Machine-learning estimates, not calculations

tetragonal Nb5Se4 (110)/hexagonal Zr3Al3C5 (0001) was studied in ML-predicted r2SCAN+rVV10, where its work of separation per unit area equals 1.4 J/m2.
orthorhombic CuSe2 (101)/hexagonal Mo2GaC (10-10) was studied in ML-predicted r2SCAN+rVV10, where its work of separation per unit area equals 1.5 J/m2.
Within ML-predicted r2SCAN+rVV10, tetragonal Ta2B (001)/body-centered cubic Nb (111) is found to have a work of separation per unit area of 4.7 J/m2.
Within ML-predicted r2SCAN+rVV10, orthorhombic FeAl3Si2 (100)/hexagonal NiAs (10-11) is found to have a work of separation per unit area of 2.4 J/m2.
rhombohedral CaPdF6 (01-12)/hexagonal InGaO3 (0001) was studied in ML-predicted r2SCAN+rVV10, where its work of separation per unit area equals 0.9 J/m2.
Within ML-predicted r2SCAN+rVV10, tetragonal TaTe4 (100)/cubic CdTe (100) (remark: this method failed a lab check: work of separation) is found to have a work of separation per unit area of 0.3 J/m2.
Within ML-predicted r2SCAN+rVV10, I41/amd Sn(101) on I-42d AgInS2(101) (remark: this method failed a lab check: work of separation) is found to have a work of separation per unit area of 0.7 J/m2.
Within ML-predicted r2SCAN+rVV10, CuAu-type NbIr (101)/B1 NaH (100) (remark: this method failed a lab check: work of separation) is found to have a work of separation per unit area of 1.1 J/m2.
tetragonal Mo5Si3 (110)/cubic K2PdCl6 (110) was studied in ML-predicted r2SCAN+rVV10 (remark: this method failed a lab check: work of separation), where its work of separation per unit area equals 2.2 J/m2.
tetragonal TaO2 (100)/cubic Co3O4 (111) was studied in ML-predicted r2SCAN+rVV10 (remark: this method failed a lab check: work of separation), where its work of separation per unit area equals 1.2 J/m2.
Within ML-predicted r2SCAN+rVV10, hexagonal Ti3Se4 (10-10)/cubic Co2MnGa (110) is found to have a work of separation per unit area of 1.9 J/m2.
Within ML-predicted r2SCAN+rVV10, β-Co (100)/tetragonal Rb2CaH4 (001) (remark: this method failed a lab check: work of separation) is found to have a work of separation per unit area of 0.7 J/m2.